We used a machine-learned model to estimate what the named method would give for every value below; these are not calculations or measurements. Some random noise has been added.

Using estimated HSE06, we find that the E$_b$ for neutral pair from neutral constituents (energy cost of separating the pair) for a complex of Ga at the N position and a Cu interstitial ($\mathrm{Ga_{N}}$–$\mathrm{Cu_{i}}$) in sinoite (Si$_2$N$_2$O) is 4.06 eV.
For a system consisting of an interstitial Co atom adjacent to an interstitial Zn atom in rutile GeO₂ (P4₂/mnm), the estimated HSE06 association energy for neutral pair from neutral constituents (energy released on pairing) is -0.1 eV.
What does estimated HSE06 give for the E_bind for neutral pair from neutral constituents (positive if bound) of the As_{P}-Sb_{P} associate in ZB InP? 0.3 eV.
Within estimated HSE06, the association energy for neutral pair from neutral constituents (positive means attraction) for a Sr_Si-Moᵢ pair in zircon-type ZrSiO₄ comes to 7.2 eV.
Applied to the Bi_O-Au_i associate in baddeleyite (ZrO2), estimated HSE06 gives the binding energy (positive if they attract) (between neutral defects) as 1.56 eV.
We report the estimated HSE06 association energy (neutral pair from neutral constituents, > 0 is attractive) for a C–Li defect pair (C_i–Li_i) in GaN (gallium nitride) as 1.98 eV.
For the cadmium–tellurium complex (Cd_Si–Te_N) in beta-silicon nitride, the pair binding energy for neutral pair from neutral constituents (> 0 is attractive) at the estimated HSE06 level of theory is about 6.5 eV.
